ML estimates for real and hypothetical materials (not first-principles results):

## As2 O11 Sn1 Ti1 V1 (space group Cmmm)
ML-r²SCAN+U results
remark: without LO-TO splitting
top zone-centre optical mode: 847 cm^-1

## Al3 B2 Ru4 (space group P4/mmm)
ML-DFT-r2SCAN results
remark: without LO-TO splitting
top zone-centre optical mode: 684 cm^-1